formula & space group & case & method & remark & result \\
\hline
NaTmS$_2$ & #62 & - & ML-DFT (r2SCAN) & 4f levels left out & predicted V(dE_g/dV) 1.83 eV \\
PdPtZr$_4$ & #65 & - & ML-DFT (r2SCAN) & - & color coordinate L* 82.9 \\
Sc$_3$SbP$_2$ & #10 & - & ML-r²SCAN+rVV10 & - & Im ε$_{inter}$ at ħω = 1.25 eV 14.2 \\
Zn2Y2O5 & R3m & - & ML-DFT (r2SCAN) & - & magnitude of d$_h$ 0.33 pC/N \\
SiSe$_2$ & #122 & point defect $\mathrm{v_{Se}}$ & ML-DD-RSH-CAM & further charges may be stable & (0/-) level's depth below the conduction band minimum 1.14 eV \\
Sn$_3$Tl$_2$Ca$_4$As$_6$Se$_{18}$ & #1 & - & ML-r²SCAN+rVV10 & - & ∂E$_g$/∂p -124 meV/GPa \\
NiAs2 on ZnTe(110) & - & - & ML-r²SCAN with HSE06 band edges & this method failed a lab check & p-type Schottky barrier 0.66 eV \\
AuCu$_2$Sr$_8$ & #12 & - & ML-DFT (r2SCAN) & - & Im ε$_{inter}$ at ħω = 1 eV 26.7 \\
Zn3Sc2O6 & P2/m & - & ML-DFT (r2SCAN) & - & electronic polarizability 16.2 Å³ per formula unit \\
NpAsSe & #71 & - & ML-DFT (r2SCAN) & - & energy of cohesion 4.63 eV atom⁻¹ \\
RhInF$_6$ & #148 & temp. 300 K & ML-DFT (r2SCAN) & - & lattice thermal conductivity κ$_l$ in the c direction 11.3 W m-1 K-1 \\
junction between Al$_{0.125}$Ga$_{0.875}$As$_{0.625}$P$_{0.375}$ and Al$_x$Ga$_{1-x}$P (x = 0.375) grown on Ge(110) & - & - & ML-HSE06 with spin–orbit coupling & - & predicted bandgap of Al$_{0.125}$Ga$_{0.875}$As$_{0.625}$P$_{0.375}$ 1.71 eV \\
ZrPdHf & Immm & - & ML-DFT (r2SCAN) & - & Im ε$_{inter}$ at ħω = 2 eV 23.3 \\
ordered ScP$_{0.75}$As$_{0.25}$ & #65 & - & ML-r²SCAN+rVV10 & - & color coordinate L* 70.1 \\
AlAg2BAu10 & P4/mmm & - & ML-DFT (r2SCAN) & - & reflectance at 450 nm 50.8 % \\
Zn$_2$Rh$_4$MgSi & #123 & - & ML-DFT (r2SCAN) & - & energy width ΔE of the hyperbolic window 0.000 eV \\